F6 Li1 Sc1 Sn1 [P312], absolute temperature 300 K
functional: ML-DFT (r2SCAN)
lattice thermal conductivity (c): 1.02 W/(m K)

Sr2ZnO3 [Cmc21], at 300 K
functional: ML-DFT (r2SCAN)
lattice thermal conductivity (c): 5.9 W/(m K)

Be1 Li2 O2 [Immm], absolute temperature 300 K
functional: ML-DFT (r2SCAN)
lattice thermal conductivity (c): 20.4 W/(m K)

K3Ca2PaS6 [C2/m], at 300 K
functional: ML-r2SCAN+rVV10
lattice thermal conductivity (c): 2.78 W/(m K)

Cu3VTeO3 [R3m], at 300 K
functional: ML-DFT (r2SCAN)
lattice thermal conductivity (c): 1.99 W/(m K)

As6 Ba2 Cd2 Si2 Zn1 [P$\bar{1}$], absolute temperature 300 K
functional: ML-DFT (r2SCAN)
lattice thermal conductivity (c): 1.10 W/(m K)

Ra2 S4 Si1 [Pnma], absolute temperature 300 K
functional: ML-r2SCAN+rVV10
lattice thermal conductivity (c): 0.51 W/(m K)

Cl1 Er1 O1 [R$\bar{3}$m], absolute temperature 300 K
functional: ML-r2SCAN+rVV10
lattice thermal conductivity (c): 1.31 W/(m K)

Mn2 O6 Sc1 V1 [R3], absolute temperature 300 K
functional: ML-r2SCAN+U
lattice thermal conductivity (c): 4.5 W/(m K)

Ca2 Cu1 F2 O2 [I4/mmm], absolute temperature 300 K
functional: ML-DFT (r2SCAN)
lattice thermal conductivity (c): 4.2 W/(m K)

Cs28 Po7 Se8 [P4/mmm], absolute temperature 300 K
functional: ML-r2SCAN+rVV10
lattice thermal conductivity (c): 0.352 W/(m K)

C$_{6}$H$_{8}$Cl$_{2}$N$_{4}$O$_{8}$ [P2$_{1}$/c], absolute temperature 300 K
functional: ML-DFT (r2SCAN)
lattice thermal conductivity (c): 1.40 W/(m K)

As4 Ba1 In4 Pb3 Se4 [Cc], absolute temperature 300 K
functional: ML-r2SCAN+rVV10
lattice thermal conductivity (c): 0.66 W/(m K)

rubidium metaarsenite [Pbcm], absolute temperature 300 K
functional: ML-DFT (r2SCAN)
lattice thermal conductivity (c): 3.9 W/(m K)

H1 O8 Si3 Yb1 [Ama2], absolute temperature 300 K
functional: ML-DFT (r2SCAN)
lattice thermal conductivity (c): 2.30 W/(m K)

Ca1 Hg1 P4 Sn2 [I$\bar{4}$], absolute temperature 300 K
functional: ML-r2SCAN+rVV10
lattice thermal conductivity (c): 1.16 W/(m K)

B2 Ge1 S6 Sr1 [P1], absolute temperature 300 K
functional: ML-DFT (r2SCAN)
lattice thermal conductivity (c): 2.58 W/(m K)

Cd3 F1 La1 O12 P3 Rb1 [P$\bar{3}$], absolute temperature 300 K
functional: ML-DFT (r2SCAN)
lattice thermal conductivity (c): 1.10 W/(m K)

Cr1 O3 Th1 [Pnma], absolute temperature 300 K
functional: ML-DFT (r2SCAN)
lattice thermal conductivity (c): 3.9 W/(m K)

N2 P1 [C2], absolute temperature 300 K
functional: ML-DFT (r2SCAN)
lattice thermal conductivity (c): 54 W/(m K)

Ba2Gd3Sc15BeO30 [C2/c], at 300 K
functional: ML-DFT (r2SCAN)
lattice thermal conductivity (c): 3.6 W/(m K)

stannite-type Cu$_{2}$FeGeS$_{4}$, absolute temperature 300 K
functional: ML-DFT (r2SCAN)
lattice thermal conductivity (c): 9.1 W/(m K)

Ag1 Cl12 Li1 Rb4 Sc2 [R$\bar{3}$m], absolute temperature 300 K
functional: ML-r2SCAN+rVV10
lattice thermal conductivity (c): 0.45 W/(m K)

iridium(III) sulfide [Pbcn], absolute temperature 300 K
functional: ML-DFT (r2SCAN)
lattice thermal conductivity (c): 27.0 W/(m K)

Ag2 Ni1 O4 Pt1 [P2/m], absolute temperature 300 K
functional: ML-r2SCAN+U
lattice thermal conductivity (c): 25.6 W/(m K)

FeAsS [P21/c], at 300 K
functional: ML-DFT (r2SCAN)
lattice thermal conductivity (c): 33.1 W/(m K)

Ba1 Lu2 O5 Pd1 [P4/mbm], absolute temperature 300 K
functional: ML-DFT (r2SCAN)
lattice thermal conductivity (c): 3.6 W/(m K)

Ca1 Mg5 P4 [P$\bar{3}$m1], absolute temperature 300 K
functional: ML-DFT (r2SCAN)
lattice thermal conductivity (c): 2.72 W/(m K)

O12 Rh2 Se4 Sr1 [P2/m], absolute temperature 300 K
functional: ML-DFT (r2SCAN)
lattice thermal conductivity (c): 4.0 W/(m K)

Co1 Ga8 O6 [P6$_{3}$cm], absolute temperature 300 K
functional: ML-r2SCAN+U
lattice thermal conductivity (c): 9.7 W/(m K)

tungsten(III) chloride [R$\bar{3}$m], absolute temperature 300 K
functional: ML-r2SCAN+rVV10
lattice thermal conductivity (c): 0.97 W/(m K)

Cd3 O12 Sr1 Ti4 [Pm], absolute temperature 300 K
functional: ML-DFT (r2SCAN)
lattice thermal conductivity (c): 2.30 W/(m K)